Machine-learning estimates, not calculations

Calculations on monoclinic CuAl(001)/cubic ThO2(111) with ML-estimated r2SCAN+rVV10 (remark: this method failed a lab check: work of separation) yield a work of separation of 1.2 J/m².
Calculations on cubic RuGe(100)/tetragonal ZnSb2O6(100) with ML-estimated r2SCAN+rVV10 yield a work of separation of 1.79 J/m².
Calculations on cubic TaN(100)/tetragonal MgF2(110) with ML-estimated r2SCAN+rVV10 (remark: this method failed a lab check: work of separation) yield a work of separation of 1.15 J/m².
Calculations on hexagonal AlTi4N3(0001)/rhombohedral Al2O3(0001) with ML-estimated r2SCAN+rVV10 (remark: this method failed a lab check: work of separation) yield a work of separation of 1.64 J/m².